Neural-network predictions:

ML-HSE06 gives weberite-type CrMgNa2F7 an estimated electronic band gap of 5.78 eV.